ML-r2SCAN+U gives Mo4Co5K2O16Cl4 (P-1, triclinic) a hole mass of 7.8 mₑ.
ML-HSE06+SOC gives In0.0625Al0.5625Ga0.375As0.9375P0.0625/InP, strained to Al0.5Ga0.5As0.25Sb0.75 (001) (remark: this method failed a lab check) a valence band offset of In0.0625Al0.5625Ga0.375As0.9375P0.0625 with respect to InP of 0.29 eV.
ML-r2SCAN+rVV10 with HSE06 band edges predicts that a Sn atom occupying a S lattice site (SnS) in Ba2P2S6 (P2_1/c, monoclinic) (remark: further charges may be stable) has an E(0/-) - E_VBM of 2.56 eV.
ML-r2SCAN gives a-Fe0.56Co0.28Hf0.08Zr0.08 (remark: a learned potential made the glass; the modulus is about 15% above a fully relaxed glass's) an elastic modulus of 137 GPa.
ML-r2SCAN+rVV10 predicts that HgRbBrI2 (Pnma, orthorhombic) has a hole mass of 1.73 mₑ.
ML-r2SCAN+rVV10 with HSE06 band edges predicts that 1L-α-In2Se3 (tetrahedral In down) in contact with VS2 (remark: this method failed a lab check) has an electron barrier height of 1.28 eV.
ML-HSE06 gives C11H14S2O (C2/c) a predicted E_gap of 3.69 eV.
ML-HSE06 predicts that SnCaSbP (I2_12_12_1, orthorhombic) has a predicted E_gap of 0.96 eV.